Within ML-r2SCAN+rVV10, K3AtCl2 (space group P-3m1, no. 164) is found to have an electron effective mass of 0.4 mₑ.